| crystal | functional | remark | separation work [J/m²] |
|---|---|---|---|
| P-3m1 PtSe2(0001) on Pm-3m KMgF3(100) | ML-r2SCAN+rVV10 | this method failed a lab check | 0.32 |
| film of Ca2GeO4(100) [Pnma] on ScSi(001) [Cmcm] | ML-r2SCAN+rVV10 | this method failed a lab check | 1.22 |
| film of Si2N2O(100) [Cmc21] on Mg2Si(111) [Fm-3m] | ML-r2SCAN+rVV10 | this method failed a lab check | 2.03 |
| film of LaOS(111) [Cmce] on AgLaOS(001) [P4/nmm] | ML-r2SCAN+rVV10 | this method failed a lab check | 1.23 |
| film of Ho(10-10) [P63/mmc] on PbSb2O6(10-12) [P-31m] | ML-r2SCAN+rVV10 | this method failed a lab check | 5.80 |
| film of RbBr(100) [Fm-3m] on BaTiO3(100) [P4mm] | ML-r2SCAN+rVV10 | this method failed a lab check | 0.49 |
| film of RbO(011) [Immm] on Cu2HgGeS4(110) [I-42m] | ML-r2SCAN+rVV10 | this method failed a lab check | 0.50 |
| film of Ni(111) [Fm-3m] on Bi2Ti4O11(20-1) [C2/c], fit 2 | ML-r2SCAN+rVV10 | this method failed a lab check | 1.13 |
| film of LiPb(01-12) [R-3m] on Hf2Ge(112) [I4/mcm], fit 2 | ML-r2SCAN+rVV10 | this method failed a lab check | 1.97 |
| film of KAgO(110) [I4/mmm] on MgGeO3(110) [C2/c] | ML-r2SCAN+rVV10 | this method failed a lab check | 0.64 |
| film of MoS2(0001) [R3m] on CuBS2(103) [I-42d] | ML-r2SCAN+rVV10 | this method failed a lab check | 0.32 |
| film of VRh3(110) [Pm-3m] on Li2ZrF6(10-10) [P-31m] | ML-r2SCAN+rVV10 | this method failed a lab check | 0.72 |
| film of V3S(101) [I-42m] on Al(100) [Fm-3m] | ML-r2SCAN+rVV10 | this method failed a lab check | 3.03 |
| film of Ni3Se2(10-11) [R32] on BaTiO3(100) [P4mm] | ML-r2SCAN+rVV10 | this method failed a lab check | 0.71 |
| film of Ag(110) [Fm-3m] on SrTiO3(110) [Pm-3m] | ML-r2SCAN+rVV10 | this method failed a lab check | 0.84 |
| Fm-3m Pd(100) on R-3m RbTbSe2(10-14) | ML-r2SCAN+rVV10 | this method failed a lab check | 1.62 |
| film of CaF2(111) [Fm-3m] on AlInP2(100) [P-4m2] [zincblende (110)] | ML-r2SCAN+rVV10 | this method failed a lab check | 0.91 |
| film of AuI(001) [P42/ncm] on Ga2AsP(100) [P-4m2] [zincblende (110)] | ML-r2SCAN+rVV10 | this method failed a lab check | 0.22 |
| Cmcm Fe3Al2Si4(021) on I4/mcm AgAuF4(100) | ML-r2SCAN+rVV10 | this method failed a lab check | 4.14 |
| film of NbP(101) [I41md] on KI(100) [Fm-3m] | ML-r2SCAN+rVV10 | this method failed a lab check | 0.53 |
| film of BN(110) [F-43m] on Sr3Sn2O7(100) [Cmcm] | ML-r2SCAN+rVV10 | this method failed a lab check | 0.91 |
| film of Ba2ZrO4(001) [I4/mmm] on BaPdS2(110) [Cmcm] | ML-r2SCAN+rVV10 | this method failed a lab check | 0.57 |
| C2/m CuAl(001) on Fm-3m CaS(100) | ML-r2SCAN+rVV10 | this method failed a lab check | 0.99 |
| film of HfN(100) [Fm-3m] on InSe(0001) [R3m] | ML-r2SCAN+rVV10 | this method failed a lab check | 1.09 |
| film of Ir4Si5(001) [P21/m] on GaN(11-20) [P63mc] | ML-r2SCAN+rVV10 | this method failed a lab check | 2.75 |
| P21/c La2SiO5(100) on R-3m TlErS2(0001) | ML-r2SCAN+rVV10 | this method failed a lab check | 0.48 |
| film of B6P(01-12) [R-3m] on CaMg2N2(0001) [P-3m1] | ML-r2SCAN+rVV10 | this method failed a lab check | 2.02 |
| P63/mcm Zr5Al3C(10-10) on I41/amd MoB(001) | ML-r2SCAN+rVV10 | this method failed a lab check | 3.83 |
| film of Au(110) [Fm-3m] on BaSe3(100) [P-421m] | ML-r2SCAN+rVV10 | this method failed a lab check | 1.05 |
| film of LuIr2(110) [Fd-3m] on HfGeTe4(010) [Cmc21] | ML-r2SCAN+rVV10 | this method failed a lab check | 1.80 |
| film of Cs2S(001) [Pnma] on Cu3NbSe4(100) [P-43m] | ML-r2SCAN+rVV10 | this method failed a lab check | 0.77 |
| film of InGaO3(10-12) [P63/mmc] on SrS(100) [Fm-3m] | ML-r2SCAN+rVV10 | this method failed a lab check | 0.96 |